formula  space group  case  theory  remark  result
a-Zr₀.₉Ba₀.₁O₁.₉ in contact with ML MoTe₂  -  -  ML-r2SCAN with hybrid band edges  a learned potential made the glass; this method failed a lab check  barrier height for electrons going from MoTe₂ to Zr₀.₉Ba₀.₁O₁.₉ 1.75 eV
InMgScTa₉Zn₃  Pm  -  ML-r²SCAN  -  plasma energy 3.18 eV
Zn(0001) on PtSi(210) (MnP structure)  -  -  ML-r2SCAN+rVV10  this method failed a lab check  ideal work of separation (W_sep) 1.69 J/m2
GaAlP (87.5% Ga)–GeSn (3.125% Sn) heterointerface, pseudomorphic on In₀.₆₈₇₅Al₀.₃₁₂₅As(001)  -  -  ML-HSE06+SOC  this method failed a lab check  barrier height for electrons going from Ga₀.₈₇₅Al₀.₁₂₅P to Ge₀.₉₆₈₇₅Sn₀.₀₃₁₂₅ -0.22 eV
two-layer AlOBr slab  -  -  ML-r2SCAN+rVV10  this method failed a lab check  interfacial work of separation 0.224 J/m2
AgB₃O₃Se₄Zr₆  I4̄  -  ML-r2SCAN, from the Fermi surface  -  mean plasma energy ħω_p 1.83 eV
a-Sn₀.₇Si₀.₃O₁.₇₁N₀.₁₉ in contact with GaSb  -  -  ML-r2SCAN with hybrid band edges  a learned potential made the glass; this method failed a lab check  barrier height for electrons going from GaSb to Sn₀.₇Si₀.₃O₁.₇₁N₀.₁₉ 0.02 eV
RbMgAgSeS2  Cm  -  ML-r²SCAN  without LO-TO splitting  highest-frequency Γ mode without LO–TO splitting 397 cm⁻¹
Rh₃Te₂Zn  P6/mmm  (303̄1) facet  ML-PBEsol  -  surface energy 0.81 J/m2
Tm2MgGa2Te3O4  Cmc21  -  ML-r2SCAN+rVV10  -  hole eff. mass 0.55 m0
CsF₈Pb₂Sc  P1̄  -  ML-r²SCAN  -  me* 1.04 m0
Ni2CaTe2Se  P21  (001) surface  ML-RPBE  -  ΔE_H (RPBE) 0.32 eV
ML Bi₂Te₃/RuAl(110) interface  -  -  ML-r2SCAN+rVV10  -  work of adhesion W_adh for rigid separation 2.33 J/m2
ErS on InAs(001)  -  -  ML-r2SCAN with HSE06 band edges  this method failed a lab check; 4f levels left out  n-type barrier height -0.48 eV
BeO₁₁Te₂Ti₃  P2₁/c  at 300 K  ML-r²SCAN  -  isotopically pure κph 3.6 W/m-K
PrH₂(111) on AlN(0001)A  -  -  ML-r2SCAN+rVV10 with HSE06 band edges  this method failed a lab check; 4f levels left out  n-type barrier height 2.01 eV